Estimates for ideal, clean interfaces

Formula	Method	Remark	Result
Pm-3m VIr3(100) on Pm-3m TiRe(100)	ML-predicted r2SCAN+rVV10	-	ideal work of separation (W_sep) 6.05 J m-2
Fm-3m SrF2(110) on Fm-3m PbF2(110)	ML-predicted r2SCAN+rVV10	-	ideal work of separation (W_sep) 1.16 J m-2
NbAs2 (001)/K2Se3 (110) stack	ML-predicted r2SCAN+rVV10	this method failed a lab check: work of separation	ideal work of separation (W_sep) 1.41 J m-2
Hf2Si (001)/NdOCl (001) stack	ML-predicted r2SCAN+rVV10	this method failed a lab check: work of separation	ideal work of separation (W_sep) 0.95 J m-2
cubic CuI (110)/BaCu2O2 (001) stack	ML-predicted r2SCAN+rVV10	-	ideal work of separation (W_sep) 0.59 J m-2
P4/mmm CoPt(100) on Cmcm ZrSi2(010)	ML-predicted r2SCAN+rVV10	-	ideal work of separation (W_sep) 4.86 J m-2
Ta2C (10-10)/FeAs2 (010) stack	ML-predicted r2SCAN+rVV10	this method failed a lab check: work of separation	ideal work of separation (W_sep) 3.73 J m-2
interface between Pb (001) and Sr-terminated SrVO3 (001)	ML-predicted r2SCAN+rVV10	this method has passed no lab check, and failed one on pairs that react	separation work 0.59 J m-2
MoN (10-10)/ZnAl2Se4 (100) stack	ML-predicted r2SCAN+rVV10	this method failed a lab check: work of separation	ideal work of separation (W_sep) 1.05 J m-2
P21/c Pd7Se2(001) on Pnma Sr2Sn(001)	ML-predicted r2SCAN+rVV10	this method failed a lab check: work of separation	ideal work of separation (W_sep) 2.33 J m-2
TiTe2 (0001)/TeO2 (110) stack	ML-predicted r2SCAN+rVV10	this method failed a lab check: work of separation	ideal work of separation (W_sep) 0.21 J m-2
TiRe (110)/LiGa (111) stack	ML-predicted r2SCAN+rVV10	-	ideal work of separation (W_sep) 2.69 J m-2
YPt3 (100)/TaB (010) stack	ML-predicted r2SCAN+rVV10	-	ideal work of separation (W_sep) 5.45 J m-2
Tl2PtCl6 (111)/La2O2S (0001) stack	ML-predicted r2SCAN+rVV10	-	ideal work of separation (W_sep) 0.6 J m-2
Pt2Si (112)/RhSi (110) stack	ML-predicted r2SCAN+rVV10	-	ideal work of separation (W_sep) 2.76 J m-2
NbB (111)/bcc W (100) stack	ML-predicted r2SCAN+rVV10	-	ideal work of separation (W_sep) 5.82 J m-2
Cu (110)/Bi12GeO20 (110) stack	ML-predicted r2SCAN+rVV10	this method failed a lab check: work of separation	ideal work of separation (W_sep) 1.04 J m-2
MoO3 (100)/TaBO4 (110) stack	ML-predicted r2SCAN+rVV10	-	ideal work of separation (W_sep) 0.26 J m-2
I4/mmm Pt2Si(100) on P6/mmm AlB2(0001)	ML-predicted r2SCAN+rVV10	-	ideal work of separation (W_sep) 3.53 J m-2
Pm-3m HfIr3(100) on Pm-3m PrCd(110)	ML-predicted r2SCAN+rVV10	-	ideal work of separation (W_sep) 4.13 J m-2
HoRh (110)/Fe (110) stack	ML-predicted r2SCAN+rVV10	-	ideal work of separation (W_sep) 3.46 J m-2
Au (110)/ZnPdF6 (12-32) stack	ML-predicted r2SCAN+rVV10	this method failed a lab check: work of separation	ideal work of separation (W_sep) 1.08 J m-2
SrTl (110)/ZrSi2 (021) stack	ML-predicted r2SCAN+rVV10	-	ideal work of separation (W_sep) 1.61 J m-2
Pm-3m PaIr3(100) on I4/mmm SrGa4(101)	ML-predicted r2SCAN+rVV10	-	ideal work of separation (W_sep) 4.08 J m-2